Machine-learning estimates, not calculations

We ran ML-predicted HSE06 on beryllium replacing a hafnium atom paired with a F_i interstitial in o-HfO2 [Pca21] (remark: shallow levels aren't counted) and found that its transition level for -1/-3 relative to the VBM is 2.11 eV. When the Sr_Zr-Ta_Zr pair in Hf0.5Zr0.5O2 in hafnia's polar orthorhombic form, with Hf and Zr in alternate (001) planes is calculated with ML-HSE06 (remark: shallow levels aren't counted), the transition level above valence band (+1/-1) is 1.1 eV. When a complex of barium at an aluminum site and a Ca_Al substitution in α-Al2O3 is calculated with ML-estimated HSE06 (remark: shallow levels aren't counted), the transition level above valence band (+1/0) is 0.98 eV. When a complex of substitutional Au on the C site and a single N interstitial at nearest-neighbour separation in 4H-SiC [P63mc] is calculated with ML-predicted HSE06 (remark: shallow levels aren't counted), the ε(0/-1) above the valence band maximum is 1.82 eV. When substitutional O on the N site adjacent to an extra Be atom between lattice sites in hexagonal GaN is calculated with ML-HSE06 (remark: shallow levels aren't counted), the ε(+3/+1) referenced to the valence band edge is 2.56 eV.